Crystal, Space group, Method, Remark, Result
La2CuScS5, Cmc21, ML-DFT-r2SCAN, -, hole polaron binding energy 46 meV
"Fm-3m Cu(100) on P42/mnm SnO2(110), fit 3", -, ML-r2SCAN+rVV10 with HSE06 band edges, this method failed a lab check, Schottky barrier to the valence band 2.99 eV
Ba2ZnBr6 (barium zinc bromide), "I4/mmm, tetragonal", ML-DFT-r2SCAN, -, effective LO phonon energy ħω_LO 14.3 meV
La3Co2Pd4, C2/m, ML-DFT-r2SCAN, -, max. atomic-sphere spin moment ms 1.83 μB
Ta-W-Mo compound Ta3W2Mo, "P4/mmm, tetragonal", ML-DFT-r2SCAN, -, vibrational Helmholtz energy A_vib at 298 K -26 meV per atom
Ti4Os2O, Fd-3m, ML-DFT-r2SCAN, -, "ε″ (interband, 5 eV) 11.6"
Zr3Rh2InZn2Al, "I4/mmm, tetragonal", ML-DFT-r2SCAN, -, P-wave velocity VP 5.19 km s⁻¹
La-Co-Rh-Ga compound LaCoRh2Ga4, "R-3m, rhombohedral", ML-DFT-r2SCAN, "probably metallic, and in good metals electrons carry most of the heat", glass limit of κ_lat 0.820 W/m·K